Surrogate-model predictions

According to surrogate HSE06, P on Hf's site next to Ti on Hf's site in HfZrO4 (Pc) (an ordered alloy) (remark: shallow levels aren't counted) has a transition level below conduction band (+2/+1) of 4.99 eV.
According to ML-predicted HSE06, Mo on the Hf sublattice as a nearest neighbour of the C_i defect in polar orthorhombic HfO2 (remark: shallow levels aren't counted) has a distance of the -3/-4 level below the conduction band of 0.83 eV.
At the ML-estimated HSE06 level, In at an Al site paired with a Si_O substitution in α-Al2O3 (remark: shallow levels aren't counted) shows a transition level below conduction band (+2/+1) of 4.95 eV.
At the ML-estimated HSE06 level, a nearest-neighbor pair of In at a Ge site and C at an O site in hexagonal GeO2 (remark: shallow levels aren't counted) shows a charge transition level (+4/+3) below the conduction band minimum of 4.39 eV.